Surrogate-model predictions

According to ML-r2SCAN+rVV10, stannite silver zinc tin sulfide (001) covered by tetragonal Sr4P2O(001) has a work of separation (WoS) of 1.29 J/m2.
At the ML-r2SCAN+rVV10 level, CuAu(101) on LiGaO2(010) (β-NaFeO2 structure) (remark: this method failed a lab check: a work of adhesion's change between two substrates) shows an interfacial cleavage energy of 1.14 J/m2.
According to ML-r2SCAN+rVV10, cubic scandium monoselenide (100) covered by C15 ZrW2(111) has a work of separation (WoS) of 2.31 J/m2.
According to ML-r2SCAN+rVV10, hexagonal molybdenum mononitride (10-11) covered by β′-NbRu(111) has a work of separation (WoS) of 4.01 J/m2.
According to ML-r2SCAN+rVV10, orthorhombic potassium aurate (010) covered by tetragonal manganese aluminum (001) (remark: this method failed a lab check: work of separation) has a work of separation (WoS) of 0.24 J/m2.
At the ML-r2SCAN+rVV10 level, monoclinic Y2MoO6(100) covered by tetragonal manganese aluminum (001) (remark: this method failed a lab check: work of separation) shows a work of separation (WoS) of 2.08 J/m2.
At the ML-r2SCAN+rVV10 level, tetragonal niobium arsenide (001) covered by hexagonal titanium diboride (10-12) shows a work of separation (WoS) of 4.11 J/m2.
According to ML-r2SCAN+rVV10, Pt(111) on SrVO3(110) (cubic perovskite structure) (remark: this method has passed no lab check, and failed one on pairs that react) has an interfacial cleavage energy of 1.3 J/m2.
At the ML-r2SCAN+rVV10 level, cubic niobium-germanium(110) covered by tetragonal Hf3Ge2(110) shows a work of separation (WoS) of 4.42 J/m2.
At the ML-r2SCAN+rVV10 level, cubic zirconium dodecaboride (111) covered by CrB-type tantalum monoboride (010) shows a work of separation (WoS) of 6.13 J/m2.
According to ML-r2SCAN+rVV10, antiperovskite Ti3InN(111) covered by fcc copper(111) has a work of separation (WoS) of 3.37 J/m2.
At the ML-r2SCAN+rVV10 level, dimolybdenum nitride (101) covered by antimony(0001) (remark: this method has passed no lab check, and failed one on pairs that react) shows an interfacial cleavage energy of 1.49 J/m2.
According to ML-r2SCAN+rVV10, tetragonal cobalt distannide (101) covered by hexagonal cadmium(0001) has a work of separation (WoS) of 0.99 J/m2.
According to ML-r2SCAN+rVV10, cubic lanthanum monotelluride (100) covered by hexagonal Nb3Se4(10-10) has a work of separation (WoS) of 1.03 J/m2.
According to ML-r2SCAN+rVV10, orthorhombic trinickel boride (010) covered by fcc silver(100) has a work of separation (WoS) of 3 J/m2.
At the ML-r2SCAN+rVV10 level, Na(110) on LaScO3(010) (orthorhombic perovskite structure) (remark: this method failed a lab check: a work of adhesion's change between two substrates) shows an interfacial cleavage energy of 1.08 J/m2.
At the ML-r2SCAN+rVV10 level, I4/m Ti5Te4(100) on Fm-3m K2Te(111) (remark: this method failed a lab check: work of separation) shows a work of separation (WoS) of 0.18 J/m2.
At the ML-r2SCAN+rVV10 level, bcc tantalum(111) covered by cubic TiW(111) [bcc (111)] shows a work of separation (WoS) of 6.91 J/m2.
According to ML-r2SCAN+rVV10, Mo-terminated trimolybdenum silicide (001) covered by aluminum(111) (remark: this method has passed no lab check, and failed one on pairs that react) has an interfacial cleavage energy of 3.39 J/m2.
According to ML-r2SCAN+rVV10, CoAl(110) on ZnO(10−10) (wurtzite structure) (remark: this method failed a lab check: a work of adhesion's change between two substrates) has an interfacial cleavage energy of 1.64 J/m2.
According to ML-r2SCAN+rVV10, diniobium carbide (0001) covered by titanium(0001) (remark: this method has passed no lab check, and failed one on pairs that react) has an interfacial cleavage energy of 4.8 J/m2.
At the ML-r2SCAN+rVV10 level, tetragonal pentatungsten trisilicide (110) covered by cubic FeCo(110) shows a work of separation (WoS) of 4.51 J/m2.
According to ML-r2SCAN+rVV10, rhombohedral RbLuSe2(0001) covered by trigonal Zr5Te6(11-20) (remark: this method failed a lab check: work of separation) has a work of separation (WoS) of 0.31 J/m2.
At the ML-r2SCAN+rVV10 level, hexagonal magnesium telluride (11-20) covered by cubic iron disulfide (100) shows a work of separation (WoS) of 0.6 J/m2.